Approximate values: calculated results with some random noise added.

The value we adopt for the approximate r2SCAN monovacancy formation energy of vacancy-assisted diffusion of substitutional Al on Au sites in fcc gold (No. 225) is 0.2 eV.
Note on Si$_{Hf}$–N$_{O}$ in hafnon (hafnium orthosilicate): charge-state transition level (1+/3+) under the CBM with approximate HSE06 is about 5.2 eV.
In the case of the Ge/Si(110) heterostructure with an interfacial Ge or Si atom replaced by In (1.59×10¹⁴ cm⁻²), the energy of segregation from the silicon interior to the interface from approximate HSE06 is -0.42 eV.
In this work, the metastable charge-state transition level (1-/0) referenced to the VBM for Ga on Zr's site next to La on Zr's site in monoclinic ZrO2 (P21/c) (remark: the host may rearrange around Ga_Zr–La_Zr(0)) at the approximate r2SCAN level is about 0.6 eV.
The E$_c$(CdS) - E$_c$(MgSe) obtained with approximate HSE06+SOC for the interface of MgSe with CdS, pseudomorphic on CdS(110) is -1.2 eV.
For a (21$\bar{3}$0) GB in Ru with O inserted in interstice 1, the segregation energy normalized by the number of defects expected from approximate LDA (VASP, on a learned potential's structure, mesh ang: 32) is -2.8 eV.
Going by approximate r2SCAN+rVV10, the ideal work of separation for BeO(11$\bar{2}$0) covered by Ni(111) (remark: this method failed a lab check: a work of adhesion's change between two substrates) should be 0.5 J m-2.
